Machine-learning estimates, not calculations

## Pa-3 PdSb2(111) on Pm-3m TmTl(111)
estimated r2SCAN+rVV10 results
work of interfacial separation: 2.72 J/m^2

## R-3m CuGaO2(01-12) on Fdd2 Ba3P4(010)
estimated r2SCAN+rVV10 results
work of interfacial separation: 0.87 J/m^2

## bcc Mo(110)/hexagonal Dy(10-11) interface
estimated r2SCAN+rVV10 results
work of interfacial separation: 3.36 J/m^2

## P-3m1 Ti2O(01-11) on P63/mmc Sr(10-11)
estimated r2SCAN+rVV10 results
work of interfacial separation: 1.27 J/m^2